Estimates from a network trained on simulations.

ML-r²SCAN+rVV10 predicts that tetragonal In(101) on top of cubic ScAl3(100) (remark: this method failed a lab check) has a work of separation per unit area of 1.66 J/m².
ML-r²SCAN+rVV10 gives tetragonal Ba2ZrO4(110) on top of hexagonal MoTe2(0001) (remark: this method failed a lab check) a work of separation per unit area of 0.36 J/m².